Neural-network predictions for known or invented materials

Calculations on monoclinic Hf$_{2}$Pd$_{3}$Pt$_{6}$Au (space group Pm, no. 6) with ML-r²SCAN yield an elastic modulus c$_{12}$ of 178 GPa.
With ML-r²SCAN, we obtain for ZnB2S4 (space group Fd-3m) a splitting of the top two valence bands of 0.000 eV.
With ML-r²SCAN, we obtain for SrMg2PtSn (space group I4mm) a reflectance at 633 nm of 59.3 %.
With ML-r²SCAN, we obtain for MnAg13 (space group C2/m) a max. atomic-sphere spin moment m$_{s}$ of 4.27 Bohr magnetons.
With ML-r²SCAN, we obtain for cubic OMnRuZn (space group F$\bar{4}$3m, no. 216) a small-sphere absorption in water over the 700–1350 nm range of 4.79 μm²/μm³.
With ML-r²SCAN, we obtain for monoclinic Sr$_{3}$MoO$_{6}$ (space group P2$_{1}$, no. 4) a longitudinal sound velocity of 5.70 km/s.
Calculations on tetragonal Mg$_{6}$PdRu (space group I4/mmm, no. 139) with ML-r²SCAN yield a speed of sound (transverse waves) of 3.08 km/s.
With ML-r2SCAN+rVV10, we obtain for monoclinic Cs$_{3}$FrTh$_{2}$S$_{6}$ (space group C2/m, no. 12) an estimated minimum direct band gap with spin-orbit coupling of 2.90 eV.
With ML-r2SCAN+rVV10 shifted to the HSE06 gap, we obtain for monoclinic AgC$_{2}$N$_{3}$ (space group P2$_{1}$/m, no. 11) a V-number of 22.2.
Calculations on monoclinic Na$_{3}$CuCoTeO$_{6}$ (space group C2, no. 5) with ML-r2SCAN+U yield an estimated band gap including spin-orbit coupling of 1.59 eV.
With ML-r²SCAN, we obtain for monoclinic Tl$_{3}$Cu$_{8}$S$_{6}$ (space group C2/m, no. 12) an ε$_{1}$ at 633 nm of 11.0.
With ML-r2SCAN+U, we obtain for monoclinic CuMgF$_{4}$ (space group C2/c, no. 15) a max. atomic-sphere spin moment m$_{s}$ of 0.81 Bohr magnetons.